A fitted model's guesses for possibly hypothetical materials

1. monolayer platinum diselenide in contact with arsenic (0001): ML-r2SCAN+rVV10 with HSE06 band edges (remark: this method failed a lab check) φBn 0.42 eV
2. monolayer GeSe on Cu(111): ML-r2SCAN+rVV10 with HSE06 band edges (remark: this method failed a lab check) φBn 0.93 eV
3. monolayer zirconium diselenide in contact with AuIn₂ (111): ML-r2SCAN+rVV10 with HSE06 band edges (remark: this method failed a lab check) φBn 0.24 eV
4. monolayer WSi2N4 on Td-MoTe2: ML-r2SCAN+rVV10 with HSE06 band edges (remark: this method failed a lab check) φBn 1.68 eV
5. monolayer zirconium diselenide in contact with hafnium ditelluride: ML-r2SCAN+rVV10 with HSE06 band edges (remark: this method failed a lab check) φBn 0.23 eV
6. monolayer tin monoxide in contact with titanium (0001): ML-r2SCAN+rVV10 with HSE06 band edges (remark: this method failed a lab check) φBn 1.63 eV
7. monolayer tungsten diselenide in contact with antimony (011̄2): ML-r2SCAN+rVV10 with HSE06 band edges (remark: this method failed a lab check) φBn 0.75 eV
8. monolayer tungsten disulfide in contact with arsenic (0001): ML-r2SCAN+rVV10 with HSE06 band edges (remark: this method failed a lab check) φBn 0.55 eV
9. monolayer MoSi₂N₄ in contact with lead (111): ML-r2SCAN+rVV10 with HSE06 band edges (remark: this method failed a lab check) φBn 0.11 eV
10. monolayer bismuth oxyiodide in contact with cadmium (0001): ML-r2SCAN+rVV10 with HSE06 band edges (remark: this method failed a lab check) φBn -0.49 eV
11. monolayer tin diselenide in contact with platinum (110): ML-r2SCAN+rVV10 with HSE06 band edges (remark: this method failed a lab check) φBn 0.12 eV
12. monolayer phosphorene in contact with niobium (110): ML-r2SCAN+rVV10 with HSE06 band edges (remark: this method failed a lab check) φBn 0.60 eV
13. monolayer zirconium nitride chloride in contact with iridium ditelluride: ML-r2SCAN+rVV10 with HSE06 band edges (remark: this method failed a lab check) φBn 0.45 eV
14. monolayer bismuth oxychloride in contact with zirconium (101̄0): ML-r2SCAN+rVV10 with HSE06 band edges (remark: this method failed a lab check) φBn 0.23 eV
15. monolayer h-BN in contact with ruthenium aluminide (110): ML-r2SCAN+rVV10 with HSE06 band edges (remark: this method failed a lab check) φBn 3.05 eV
16. monolayer SnS on Pd(110): ML-r2SCAN+rVV10 with HSE06 band edges (remark: this method failed a lab check) φBn 0.95 eV
17. monolayer zirconium nitride chloride in contact with zinc (101̄0): ML-r2SCAN+rVV10 with HSE06 band edges (remark: this method failed a lab check) φBn 0.21 eV
18. monolayer bismuth oxychloride in contact with gallium (010): ML-r2SCAN+rVV10 with HSE06 band edges (remark: this method failed a lab check) φBn -0.19 eV
19. monolayer hafnium diselenide in contact with platinum (111): ML-r2SCAN+rVV10 with HSE06 band edges (remark: this method failed a lab check) φBn 0.49 eV
20. monolayer h-BN in contact with hafnium ditelluride: ML-r2SCAN+rVV10 with HSE06 band edges (remark: this method failed a lab check) φBn 3.75 eV
21. monolayer bismuth oxyiodide in contact with nickel disilicide (111): ML-r2SCAN+rVV10 with HSE06 band edges (remark: this method failed a lab check) φBn -0.25 eV
22. monolayer h-BN in contact with vanadium nitride (100): ML-r2SCAN+rVV10 with HSE06 band edges (remark: this method failed a lab check) φBn 2.41 eV
23. monolayer antimony telluride in contact with titanium (101̄0): ML-r2SCAN+rVV10 with HSE06 band edges (remark: this method failed a lab check) φBn -0.06 eV